Source of all values: a machine-learned model estimating the named method's output, not calculations or measurements. Some random noise has been added.

Turning to interstitial S bound to a vacancy decorated with three S on adjacent substitutional sites in silicon (remark: all defects neutral), the ML-predicted HSE06 interstitial trapping energy amounts to about 2.7 eV.
Our ML-predicted HSE06 estimate of the binding energy (energy released when two neutral defects form a neutral pair) for Ag on the Ge sublattice and a single Zr atom replacing Si in adjacent positions in the SiGe, ordered as zinc blende (the real alloy is random) lattice is about 1.67 eV.
The ML-predicted HSE06 number for the cumulative binding energy of the P2AsV complex in silicon (remark: all defects neutral) is 5.36 eV.
For the 1NN complex of substitutional F on the Ge site with F substituting for Ge in SiGe, the defect binding energy (pair and separate parts all uncharged, positive means bound) expected from ML-predicted HSE06 is 1.8 eV.
Question: For a vacancy with two Sn on neighbouring lattice sites in Ge (Fd-3m) with a single Pd interstitial attached (remark: all defects neutral), what is the binding energy of the added interstitial in ML-predicted HSE06? Answer: 2.7 eV.
Q: What is the ML-predicted HSE06 neutral binding energy (referenced to the two isolated neutral defects, positive if pairing is favoured) for a single Sc atom replacing Ge and La at a site normally held by Ge in adjacent positions in the SiGe lattice? A: about 1.7 eV.
Property: incremental binding energy (separate cluster and interstitial minus the combined complex, all neutral); system: one B atom in an interstitial position attached to a vacancy with one Be on neighbouring lattice sites in silicon; ML-predicted HSE06 value: 5.8 eV.
Density functional theory with ML-predicted HSE06 puts the association energy (energy released on pairing, with all species neutral) for the nearest-neighbour pair of a monovacancy and Mn occupying one Ge site in Ge (Fd-3m) at 1.1 eV.
In ML-predicted HSE06, the interstitial trapping energy (energy before capture minus energy after, neutral charge states throughout) associated with interstitial Mo attached to the vacancy-centred C3V cluster in germanium is 4.55 eV.
At the ML-predicted HSE06 level, the total binding energy (fully separated minus clustered, neutral charge states throughout) for a monovacancy with three In and one S substituted in its first shell in Si is about 7.9 eV.
The short answer is that the ML-predicted HSE06 pairing energy (isolated neutral defects minus neutral pair, positive if bound) for a pair of adjacent defects in silicon comprising a single Al interstitial and the Li-on-Si substitution is 4.57 eV.
The ML-predicted HSE06 data give the binding energy (energy released when two neutral defects form a neutral pair) for one Ni atom in an interstitial position immediately neighbouring the Ta interstitial in SiGe, ordered as zinc blende (the real alloy is random) as 1.22 eV.
